Q: What does ML-r2SCAN with HSE06 band edges give for Nb on Mo's site in CuMoO4 (space group Imma) (in the growth that favours it most) (remark: further charges may be stable)?
A: The formation energy with Fermi level in mid gap is 2.11 eV.

Q: What does ML-hybrid DFT (HSE06) give for Al_Zn in tetragonal ZnSiAs2 (space group I-42d) (remark: further charges may be stable)?
A: The transition level above valence band (+1/0) is 1.75 eV.

Q: What does an ML model of a dielectric-dependent hybrid + SOC give for the junction between SrHfxTi1−xO3 (x = 0.5) and SrxPb1−xHfO3 (x = 0.5) grown on AgTa0.75Nb0.25O3(001) (remark: this method failed a lab check)?
A: The hole barrier from the first layer into the second is -1.06 eV.

Task: estimate the ML-DFT (r2SCAN) result for orthorhombic La3Cu3Ga8 (space group Immm).
Answer: plasma frequency 2.95 eV

Task: estimate the ML-DFT (r2SCAN) result for cubic Nd4Zr2Ti3P4O26 (space group Pa-3) (remark: without LO-TO splitting).
Answer: highest zone-center phonon 1057 cm-1

Task: estimate the ML-r2SCAN with HSE06 band edges result for V_O in orthorhombic SrHf2O5 (space group Cmcm) (remark: further charges may be stable).
Answer: transition level above valence band (+1/0) 4.37 eV

Task: estimate the ML-r2SCAN+rVV10 result for Cr(110) on SnO2(100) (rutile structure) (remark: this method failed a lab check).
Answer: work of separation 3.60 J/m²

Q: What does ML-r2SCAN+rVV10 give for monoclinic Cu16Zn7GeSi8S32 (space group Cm) (remark: without LO-TO splitting)?
A: The highest zone-center phonon is 537 cm-1.